ML estimates for known or invented materials.

orthorhombic Sr₇AlZn₂Rh₃Au (Pmmm); ML-DFT-r2SCAN; unscreened plasma frequency 2.90 eV
monoclinic AgSbP₂O₇ (P2₁), (10-1) slab, from the bulk band edges; ML-r²SCAN+U; IP 6.98 eV
orthorhombic Ba₃AlAs₃ (Pnma); ML-r²SCAN+rVV10 (remark: without LO-TO splitting); highest Γ-point phonon frequency 323 cm⁻¹
amorphous S78Ga12Sn10 oxide; ML-DFT-r2SCAN (remark: a learned potential made the glass); low-frequency dielectric constant 6.53
Ir2Al8Si (Pmmm); ML-DFT-r2SCAN; enthalpy of formation -0.47 eV atom⁻¹
orthorhombic calcium pentafluoroaluminate (P2₁2₁2₁); ML-DFT-HSE06; electronic dielectric constant 1.96
monoclinic Ti₅W₃O₁₉ (C2); ML-DFT-r2SCAN; G-modulus 61 GPa
triclinic La₂Sn₃ (P-1); ML-DFT-r2SCAN; unscreened plasma frequency 1.94 eV